Surrogate-model predictions

[ML-predicted r²SCAN+rVV10] LaRu₂(110) [Fd3̄m]/CuInS₂(110) [I4̄2d] (remark: this method failed a lab check: work of separation): work of separation = 2.3 J/m^2
[ML-predicted r²SCAN+rVV10] Cu(111) [Fm3̄m]/Mo₂GaC(0001) [P6₃/mmc]: work of separation = 4.4 J/m^2
[ML-predicted r²SCAN+rVV10] Cu₃PSe₄(010) [Pmn2₁]/Dy₂O₂Te(101) [I4/mmm]: work of separation = 0.6 J/m^2
[ML-predicted r²SCAN+rVV10] BaNbO₃(100) [Pm3̄m]/SrSnO₃(010) [Pnma] (remark: this method failed a lab check: work of separation): work of separation = 3 J/m^2
[ML-predicted r²SCAN+rVV10] SrSi₆N₈(100) [Imm2]/Ca₂Si(100) [Pnma]: work of separation = 2.1 J/m^2
[ML-predicted r²SCAN+rVV10] La(001)/C49-structured TiSi₂(001) interface (remark: this method has passed no lab check, and failed one on pairs that react): work of separation = 2.4 J/m^2
[ML-predicted r²SCAN+rVV10] HoHg(110) [Pm3̄m]/TmTl(111) [Pm3̄m]: work of separation = 2 J/m^2
[ML-predicted r²SCAN+rVV10] Zr(101̄0) [P6₃/mmc]/Pt₂Ge(101̄0) [P6̄2m]: work of separation = 4.9 J/m^2